Approximate values: calculated results with some random noise added.

For the band offset shift (Al0.5Ga0.5As − GaAs) for bismuth substituted for arsenic at the interface of Al0.5Ga0.5As grown on GaAs(001) (1.56×10¹⁴/cm²), the approximate r2SCAN meta-GGA value is about 0.01 eV.
The approximate r2SCAN meta-GGA prediction for the band offset shift (In0.25Ga0.75N − GaN) of arsenic substituted for nitrogen at the interface of In0.25Ga0.75N grown on GaN(0001) (0.71×10¹⁴/cm²) is about -0.06 eV.
Note that the approximate HSE06 hybrid DFT band offset shift (In0.25Ga0.75N − GaN) for substitutional Cd on the Ga or In site at the In0.25Ga0.75N/GaN(0001) heterointerface (2.85×10¹⁴/cm²) (remark: a nearly equal site gives another shift) is about 0.29 eV.
For a system consisting of carbon occupying the germanium site at the interface of GaAs grown on (001)-oriented germanium (1.55×10¹⁴/cm²), the approximate HSE06 hybrid DFT band offset shift (GaAs − Ge) is about 0.1 eV.
